# Machine-learning estimates (not first-principles results)

With ML-HSE06 + spin-orbit coupling, we obtain for the junction between Al0.6875Ga0.3125As0.5625Sb0.4375 and Al0.6875Ga0.3125As0.875P0.125 on a (001) GaAs substrate (remark: this method failed a lab check) an electron barrier from the first layer into the second of 0.01 eV. With ML-HSE06 + spin-orbit coupling, we obtain for the junction between GaSb and Ga0.625Al0.375Sb on a (001) Zn0.625Cd0.375Te substrate (remark: this method failed a lab check) an electron barrier from the first layer into the second of 0.32 eV. Calculations on the junction between Ga0.0625In0.9375As and InSb0.25As0.75 on a (001) InP substrate with ML-HSE06 + spin-orbit coupling (remark: this method failed a lab check) yield an electron barrier from the first layer into the second of 0.08 eV. With ML-HSE06 + spin-orbit coupling, we obtain for CdSe/InSb on In0.75Al0.25Sb(110) (remark: this method failed a lab check) an electron barrier from the first layer into the second of 0.50 eV. With ML-HSE06 + spin-orbit coupling, we obtain for the junction between In0.3125Ga0.6875As0.0625Sb0.9375 and InSb0.25As0.75 on a (001) In0.25Al0.75Sb substrate (remark: this method failed a lab check) an electron barrier from the first layer into the second of -0.54 eV. Calculations on GaAs0.375P0.625/In0.5Al0.5As on InP(001) with ML-HSE06 + spin-orbit coupling (remark: this method failed a lab check) yield an electron barrier from the first layer into the second of 0.11 eV. With ML-HSE06 + spin-orbit coupling, we obtain for the junction between Hg0.6875Zn0.3125S0.1875Se0.8125 and Mg0.6875Cd0.3125Se on a (001) Zn0.125Cd0.875Se substrate (remark: this method failed a lab check) an electron barrier from the first layer into the second of 1.41 eV. With ML-HSE06 + spin-orbit coupling, we obtain for the junction between CdTe and GaSb on a (001) Cd0.4375Mg0.5625Te substrate (remark: this method failed a lab check) an electron barrier from the first layer into the second of -0.36 eV. With ML-HSE06 + spin-orbit coupling, we obtain for the junction between CdS and In0.9375Al0.0625Sb on a (001) GaSb substrate (remark: this method failed a lab check) an electron barrier from the first layer into the second of 0.42 eV. Calculations on the junction between ZnSe0.875S0.125 and Si on a (001) In0.25Ga0.75As substrate with ML-HSE06 + spin-orbit coupling (remark: this method failed a lab check) yield an electron barrier from the first layer into the second of -0.66 eV. With ML-HSE06 + spin-orbit coupling, we obtain for Cd0.0625Mg0.9375Se/In0.375Al0.625As on InP(001) (remark: this method failed a lab check) an electron barrier from the first layer into the second of -0.17 eV. With ML-HSE06 + spin-orbit coupling, we obtain for Al0.0625Ga0.9375As/In0.3125Al0.6875As0.875P0.125 on GaAs(001) (remark: this method failed a lab check) an electron barrier from the first layer into the second of 0.15 eV. Calculations on the junction between Ga0.4375In0.5625As and InP on a (001) In0.5Al0.5As substrate with ML-HSE06 + spin-orbit coupling (remark: this method failed a lab check) yield an electron barrier from the first layer into the second of 0.33 eV. With ML-HSE06 + spin-orbit coupling, we obtain for the junction between Ge0.25Si0.75 and Sn0.53125Fe0.46875 on a (001) Si substrate (remark: this method failed a lab check) an electron barrier from the first layer into the second of 0.09 eV. With ML-HSE06 + spin-orbit coupling, we obtain for ZnSe/Hg0.1875Zn0.8125S0.5Se0.5 on GaAs(001) (remark: this method failed a lab check) an electron barrier from the first layer into the second of -0.42 eV. Calculations on the junction between GaP and AlAs on a (001) GaAs substrate with ML-HSE06 + spin-orbit coupling (remark: this method failed a lab check) yield an electron barrier from the first layer into the second of 0.06 eV.